Properties predicted by machine learning (not calculations)

Task: estimate the ML-r²SCAN+rVV10 result for C₁₅H₁₀Br₄N₂ (P1̄).
Answer: hole effective mass 6.0 m0

Q: What does ML-r²SCAN+rVV10 with HSE06 band edges give for the NiGe(001)/SrSb₂O₆(101̄1) interface (remark: this method failed a lab check)?
A: The n-type Schottky barrier is 0.77 eV.

Q: What does ML-r²SCAN give for an isolated Ru impurity in metallic rhodium?
A: The solution energy E_sol (elemental solute reference) is 0.11 eV.

Q: What does an ML model of a dielectric-dependent hybrid+SOC give for K0.5Na0.5TaO3/Ba0.5Pb0.5Hf0.75Ge0.25O3 on SrZrO3(001) (remark: this method failed a lab check)?
A: The conduction band offset ΔE_c (positive if lower in K₀.₅Na₀.₅TaO₃) is 1.18 eV.

Task: estimate the ML-r²SCAN+rVV10 result for FeSi-type CoSi(001) covered by Ag(001) (remark: this method failed a lab check).
Answer: reversible work per unit area to separate the interface into two free surfaces 2.22 J/m2

Q: What does ML-HSE06 on a learned potential's paths give for Mg vacancy migration in antiperovskite Mg₃BiN (ion charge: 2, path: the easiest)?
A: The migration energy ΔE_m is 0.81 eV.

Q: What does ML-r²SCAN give for a neutral S-site vacancy (V(S)) in Pb₇Ta₈S₂₄ (lead tantalum sulfide) (Pm3̄m) (S-rich limit)?
A: The defect formation energy is 1.94 eV.

Task: estimate the ML-HSE06 result for the (121) surface plane of Gd₂MoO₅ (gadolinium molybdenum oxide) (I4/m) (from the bulk band edges).
Answer: E_vac − E_VBM 5.55 eV

Task: estimate the ML-r²SCAN+rVV10 result for glassy zirconium hafnium aluminum silicon oxynitride (Zr₀.₃₄Hf₀.₂₆Al₀.₂₃Si₀.₁₇O₀.₇₅₄N₀.₇₅₄) (remark: a learned potential made the glass).
Answer: mass density (ρ) 5.99 g/cm3

Task: estimate the ML-r²SCAN+rVV10 result for Sr₂Ta₂O₇(010) covered by SiSe₂(010) (remark: this method failed a lab check).
Answer: work per unit area to separate the interface into two free surfaces 0.29 J/m2

Task: estimate the ML-r²SCAN+rVV10 result for glassy Ti₀.₆₄B₀.₃₆O₁.₈₂ (remark: a learned potential made the glass).
Answer: Young's modulus 91 GPa

Task: estimate the ML-r²SCAN with HSE06 band edges result for Nb3In on GaN(0001) (remark: this method failed a lab check).
Answer: n-type Schottky barrier 0.65 eV